Calculated results with some random noise added

approximate HSE06 gives an extra O atom between lattice sites immediately neighbouring the Al-on-La substitution in hexagonal La2O3 a binding energy for E_F pinned at mid-gap of 0.67 eV. approximate HSE06 predicts that the nearest-neighbour pair of substitutional Zr on the Al site and C occupying one O site in α-Al2O3 has an energy gain upon C_O(-2) + Zr_Al(+1) → C_O–Zr_Al(-1) of 1.84 eV.